Task: estimate the ML-DFT (r2SCAN) result for dilute-limit Mn incorporation in Ca (No. 225).
Answer: solution energy relative to the elemental solute 0.7 eV